Crystal; Method; Remark; Vt shift [V]
SiO₂/HfO₂ (amorphous, oxide dipole layer with B/Tm = 75/25); ML-r²SCAN; "a learned potential made the glass; this method failed a lab check; the HfO2 is largely crystalline"; -0.189
a-SiO₂/ThO_x/a-HfO₂ (3.6×10¹⁴ Th atoms/cm² in the interlayer); ML-r²SCAN; "a learned potential made the glass; this method failed a lab check; the HfO2 is largely crystalline"; -0.413
SiO₂/HfO₂ (amorphous, oxide dipole layer with In/Ta = 75/25); ML-r²SCAN; "a learned potential made the glass; this method failed a lab check; the HfO2 is largely crystalline"; -0.116
amorphous SiO2/HfO2 with an oxide layer of 75% Ti and 25% Sr; ML-r²SCAN; "a learned potential made the glass; this method failed a lab check; the HfO2 is largely crystalline"; -0.395
amorphous SiO2/HfO2 with an oxide layer of 75% Pa and 25% Zr; ML-r²SCAN; "a learned potential made the glass; this method failed a lab check; the HfO2 is largely crystalline"; -0.163
SiO₂/HfO₂ (amorphous, oxide dipole layer with U/Ca = 75/25); ML-r²SCAN; "a learned potential made the glass; this method failed a lab check; the HfO2 is largely crystalline"; -0.289
SiO₂/HfO₂ (amorphous, oxide dipole layer with Ge/Dy = 75/25); ML-r²SCAN; "a learned potential made the glass; this method failed a lab check; the HfO2 is largely crystalline"; -0.130
SiO₂/HfO₂ (amorphous, oxide dipole layer with Be/Y = 50/50); ML-r²SCAN; "a learned potential made the glass; this method failed a lab check; the HfO2 is largely crystalline"; -0.192